Estimated by a model fitted to DFT

ML-estimated HSE06 predicts that the nearest-neighbour pair of a single C atom replacing Al and substitutional Li on the Al site in α-Al2O3 (remark: shallow levels aren't counted) has a +1/0 thermodynamic level (from VBM) of 1.21 eV.